At the ML-r2SCAN+rVV10 level, a-Hf–Al–Ta–Zr–O (12 at.% Hf, 8.4 at.% Al, 7.7 at.% Ta, 5.4 at.% Zr and 66.6 at.% O) (remark: a learned potential made the glass) shows a mass density of 7.24 g cm⁻³.

According to ML-r2SCAN+rVV10, a-Al–Ba–Si–O (28.6 at.% Al, 9.9 at.% Ba, 2.9 at.% Si and 58.6 at.% O) (remark: a learned potential made the glass) has a mass density of 3.66 g cm⁻³.

According to ML-r2SCAN+rVV10, a-GeSiSe (atomic ratio Ge:Si:Se = 51:24:25) (remark: a learned potential made the glass) has a mass density of 4.43 g cm⁻³.

At the ML-r2SCAN+rVV10 level, a-Sn–Si–Bi–O (25.1 at.% Sn, 7.4 at.% Si, 1 at.% Bi and 66.5 at.% O) (remark: a learned potential made the glass) shows a mass density of 5.66 g cm⁻³.